Estimated by a model fitted to DFT

When P-6m2 NbN(10-12) on Fm-3m LaSe(100) is calculated with ML-r2SCAN+rVV10, the work of separation per unit area is 2.83 J m⁻². When hexagonal Co (0001) on AlN (10-10) is calculated with ML-r2SCAN+rVV10 (remark: this method failed a lab check: work of separation), the work of separation per unit area is 2.27 J m⁻². When Cu6Sn5 (001) on CuMnAs (100) is calculated with ML-r2SCAN+rVV10, the work of separation per unit area is 1.95 J m⁻². We ran ML-r2SCAN+rVV10 on YZn (100) on SnSe2 (0001) (remark: this method failed a lab check: work of separation) and found that its work of separation per unit area is 4.33 J m⁻². We ran ML-r2SCAN+rVV10 on Ta2N (0001) on rhombohedral Al2O3 (01-12) (remark: this method failed a lab check: work of separation) and found that its work of separation per unit area is 2.52 J m⁻². When Fd-3m LiZn(100) on P4/mmm SrNb4O6(001) is calculated with ML-r2SCAN+rVV10, the work of separation per unit area is 1.54 J m⁻². We ran ML-r2SCAN+rVV10 on Im-3m Nb(110) on P42/mnm MgF2(100) (remark: this method failed a lab check: work of separation) and found that its work of separation per unit area is 0.59 J m⁻². When Cmcm Pd3Te2(021) on R-3m PtCoO2(0001) is calculated with ML-r2SCAN+rVV10, the work of separation per unit area is 3.75 J m⁻². When Cu6Sn5 (001) on Cu2ZnGeS4 (110) is calculated with ML-r2SCAN+rVV10 (remark: this method failed a lab check: work of separation), the work of separation per unit area is 1.47 J m⁻². We ran ML-r2SCAN+rVV10 on HfGe2 (010) on TiPtSn (110) (remark: this method failed a lab check: work of separation) and found that its work of separation per unit area is 2.71 J m⁻². We ran ML-r2SCAN+rVV10 on NbTe4 (100) on MgCN2 (01-12) (remark: this method failed a lab check: work of separation) and found that its work of separation per unit area is 0.27 J m⁻². When Ca3BN3 (110) on MgGeN2 (010) is calculated with ML-r2SCAN+rVV10, the work of separation per unit area is 1.5 J m⁻². We ran ML-r2SCAN+rVV10 on HfSi (001) on Zr3AlN (001) and found that its work of separation per unit area is 2.82 J m⁻². When I4/mmm Gd2BiO2(001) on Pnma BaCeO3(010) is calculated with ML-r2SCAN+rVV10 (remark: this method failed a lab check: work of separation), the work of separation per unit area is 2.22 J m⁻². When Pm-3m CsCl(100) on Pm-3m TlBr(100) is calculated with ML-r2SCAN+rVV10, the work of separation per unit area is 0.6 J m⁻². When R-3c LaCuO3(01-12) on Cmcm ZrSi(010) is calculated with ML-r2SCAN+rVV10, the work of separation per unit area is 5.72 J m⁻². We ran ML-r2SCAN+rVV10 on Imm2 Cu2GeTe3(010) on I-42d CuInSe2(101) (remark: this method failed a lab check: work of separation) and found that its work of separation per unit area is 0.37 J m⁻². We ran ML-r2SCAN+rVV10 on CaTe (100) on ThS2 (100) and found that its work of separation per unit area is 0.37 J m⁻². We ran ML-r2SCAN+rVV10 on I4/mmm Ca4P2O(110) on P-3m1 Nd2O2Se(01-11) and found that its work of separation per unit area is 0.8 J m⁻². We ran ML-r2SCAN+rVV10 on NiAl (110) on LiTl (100) and found that its work of separation per unit area is 1.56 J m⁻². When I4/mmm WSi2(001) on Pnma BaCu2S2(001) is calculated with ML-r2SCAN+rVV10 (remark: this method failed a lab check: work of separation), the work of separation per unit area is 2.3 J m⁻². We ran ML-r2SCAN+rVV10 on NaHoS2 (10-11) on Si (110) and found that its work of separation per unit area is 1.06 J m⁻². We ran ML-r2SCAN+rVV10 on Co2B (211) on LiPd (10-10) and found that its work of separation per unit area is 3.53 J m⁻². When Al(111) on TaC(001) (rock salt structure) is calculated with ML-r2SCAN+rVV10 (remark: this method has passed no lab check, and failed one on pairs that react), the interface separation energy is 1.78 J m⁻².